Learned estimates of DFT results for known or invented materials (not first-principles results)

When Cd2PbCl6 [P-31m] is calculated with ML-HSE06, the predicted energy band gap is 4.39 eV.

We ran ML-r²SCAN+rVV10 on the (011) surface of SiO2 [P21/c] and found that its valence band maximum below the vacuum level is 7.75 eV.

When P21/c Pd7Se2(10-1) on Pm-3m LuMg(100) is calculated with ML-r²SCAN+rVV10 (remark: this method failed a lab check), the work of separation per unit area is 4.48 J/m².

We ran ML-r²SCAN on Ba2RhIr3O12 (barium rhodium iridium oxide) [C2] and found that its predicted energy band gap is 0.00 eV.

When the (1 1 1) face of intermetallic Sc2Pd5Sn [Pbam] is calculated with ML-r²SCAN, the surface formation energy is 1.43 J/m².

We ran ML-HSE06 on the (10-10) face of CaFe4O7 (calcium iron oxide) [P6_3/m] (from the bulk band edges) and found that its valence band maximum below the vacuum level is 6.71 eV.

We ran an ML model of the study of adsorption in HSE06+D4 (starting from r²SCAN's structures) on the (1 1 0) face of La3AlO6 (lanthanum aluminum oxide) [Cmc2_1] and found that its E_ads(H) from HSE06+D4 is 0.70 eV.

We ran ML-r²SCAN on the (110) surface of Ba2Ir3Al9 [Cmcm] and found that its surface formation energy is 1.12 J/m².

We ran ML-HSE06 on the (1 0 0) face of Zn2SnGeP4 [I-42m] (from the bulk band edges) and found that its valence band maximum below the vacuum level is 5.55 eV.

We ran ML-r²SCAN+rVV10 on CsKCoO2 (cesium potassium cobalt oxide) [P-1] (at 300 K) and found that its phonon thermal conductivity of the isotopically pure crystal is 0.95 W/(m·K).

When the (0001) face of intermetallic Y8Cu [P-62m] is calculated with ML-RPBE, the energy of hydrogen adsorption with the revised Perdew–Burke–Ernzerhof (RPBE) functional is -1.00 eV.

We ran ML-r²SCAN+rVV10 on Li2CeYSe4 [P2/m] and found that its predicted energy band gap is 0.55 eV.